Estimated by a model fitted to DFT

P6/mmm TaB<sub>2</sub>(10-11)/Pm-3m TmMg(110) by ML-r2SCAN+rVV10 => work of separation 3 J/m²